# Properties predicted by machine learning for real and hypothetical materials

We ran ML-r2SCAN+rVV10 on Na2Te(111) deposited on Ge(100) (remark: this method failed a lab check) and found that its work of separation is 0.51 J/m².

We ran ML-DFT-r2SCAN on largely disordered CdSc on amorphous Al2O3 (remark: a learned potential made the glass) and found that its unrelaxed work of separation is 3.44 J/m².

When tetragonal Mn1 O4 Si1 Sr1 (P4122, No. 91) is calculated with ML-r2SCAN+U, the bulk modulus is 129 GPa.

We ran ML-DFT-r2SCAN on amorphous Sb15In21Se51B13 (remark: a learned potential made the glass) and found that its static dielectric constant is 21.2.

We ran ML-r2SCAN+U on the (0001) surface of SrMnO3 (P63/mmc) (from the bulk band edges) and found that its ionization energy is 5.09 eV.

When trigonal As2 Bi4 S3 (P-3m1, No. 164) is calculated with ML-HSE06 + spin-orbit coupling, the electron effective mass is 0.165 electron masses.

When the (22-1) face of triclinic Ge4 I16 Pb3 Sn1 (P-1, No. 2) is calculated with ML-DFT-r2SCAN, the surface energy is 0.09 J/m².

When Al on Sn's site in Cu2BeSnSe4 (I-4) is calculated with ML-r2SCAN with HSE06 band edges (remark: further charges may be stable), the transition level above valence band (0/-1) is 0.03 eV.